These calculated values have been blurred a little, so none is exact

crystal; symmetry; case; functional; stabilization energy of the pair in Al_Hf(0) + Si_Hf(0) → Al_Hf–Si_Hf(0) [eV]
polar orthorhombic HfO2; Pca21; Al_Hf substitution next to substitutional Si on the Hf sublattice; approximate HSE06; 1.19